These calculated values have been blurred a little, so none is exact.

For a gallium–vacancy defect pair (Ga$_\text{Zn}$–V$_\text{Zn}$) in ZnO, we find the approximate PBE0 (0/+1) thermodynamic transition level above the valence band edge to be 0.43 eV.
For reference, the approximate PBE0 (−1/+1) thermodynamic transition level above the valence band edge for a fluorine–sulfur defect pair (F$_\text{O}$–S$_\text{O}$) in monoclinic HfO$_2$ (#14) (remark: a level of F_O–S_O may be missing) is 5.78 eV.
The entry for a nitrogen–zinc defect pair (N$_\text{O}$–Zn$_\text{In}$) in bixbyite In$_2$O$_3$ (#206) records the approximate hybrid DFT (HSE06) (−1/+1) thermodynamic transition level above the valence band edge as about 1.76 eV.
Applied to an oxygen–vacancy defect pair (O$_\text{S}$–V$_\text{Mo}$) in 2H-MoS$_2$, approximate hybrid DFT (HSE06) gives the (−2/−1) thermodynamic transition level above the valence band edge as 1.1 eV.
Here the (−1/+1) thermodynamic transition level above the valence band edge for Ge on Al's site next to Y on Al's site in alpha-Al2O3 (R-3c) is given by approximate DFT (r2SCAN) as 4.43 eV.
Modelling a niobium–vacancy defect pair (Nb$_\text{Zr}$–V$_\text{Zr}$) in monoclinic ZrO$_2$ (remark: the host may rearrange around Nb_Zr–v_Zr(0)) with approximate hybrid DFT (HSE06), one finds that the (−3/0) thermodynamic transition level above the valence band edge is about 2.0 eV.
For a system consisting of a nitrogen–hydrogen defect pair (N$_\text{O}$–H$_\text{i}$) in rutile GeO$_2$ (remark: N_O–H_i(+6) can rearrange into a lower defect; N_O–H_i(+6) may not be converged; N_O–H_i(+4) may not be converged; the host may rearrange around N_O–H_i(+6)), the approximate hybrid DFT (HSE06) (+4/+6) thermodynamic transition level above the valence band edge is -0.1 eV.
In the approximate PBE0 description of a lanthanum–silicon defect pair (La$_\text{Hf}$–Si$_\text{Hf}$) in o-HfO$_2$ (#29), the (−1/0) thermodynamic transition level above the valence band edge is 1.31 eV.
With approximate DFT (r2SCAN), the (−1/0) thermodynamic transition level above the valence band edge for a carbon–copper defect pair (C$_\text{O}$–Cu$_\text{i}$) in alpha-quartz SiO$_2$ is about 4.61 eV.
The approximate hybrid DFT (HSE06) number for the (+4/+6) thermodynamic transition level above the valence band edge of S on O's site next to W on Hf's site in monoclinic HfO2 (P21/c) (remark: S_O–W_Hf(+6) may not be converged; the host may rearrange around S_O–W_Hf(+6); a level of S_O–W_Hf may be missing) is about 1.0 eV.
With approximate PBE0, the (0/+1) thermodynamic transition level above the valence band edge for a fluorine–scandium defect pair (F$_\text{O}$–Sc$_\text{Zr}$) in monoclinic ZrO$_2$ (#14) is 0.53 eV.
With exchange and correlation described by approximate PBE0, the (+1/+2) thermodynamic transition level above the valence band edge for a hafnium–strontium defect pair (Hf$_\text{Al}$–Sr$_\text{La}$) in rhombohedral LaAlO$_3$ (#167) is about 0.42 eV.
Checked the approximate PBE0 (−2/0) thermodynamic transition level above the valence band edge for a calcium–magnesium defect pair (Ca$_\text{La}$–Mg$_\text{Al}$) in rhombohedral LaAlO$_3$ and got 1.07 eV.
Approximate PBE0 puts the (−2/0) thermodynamic transition level above the valence band edge for a calcium–tin defect pair (Ca$_\text{Hf}$–Sn$_\text{Hf}$) in monoclinic HfO$_2$ (remark: the host may rearrange around Ca_Hf–Sn_Hf(0)) at 1.63 eV.
For an oxygen–vacancy defect pair (O$_\text{C}$–V$_\text{C}$) in 4H-SiC (#186), the (0/+1) thermodynamic transition level above the valence band edge at the approximate DFT (r2SCAN) level of theory is 1.43 eV.
Question: For a magnesium–silicon defect pair (Mg$_\text{Sc}$–Si$_\text{Sc}$) in cubic Sc$_2$O$_3$ (#206), what is the (−2/0) thermodynamic transition level above the valence band edge in approximate hybrid DFT (HSE06)? Answer: 4.84 eV.
In this work, the (−1/+1) thermodynamic transition level above the valence band edge for a nitrogen–vacancy defect pair (N$_\text{O}$–V$_\text{O}$) in monoclinic Ga$_2$O$_3$ at the approximate hybrid DFT (HSE06) level is 3.27 eV.
The table lists the approximate DFT (r2SCAN) (0/+2) thermodynamic transition level above the valence band edge for a vacancy of O next to a vacancy of O in α-SnO (P4/nmm) as about 0.5 eV.
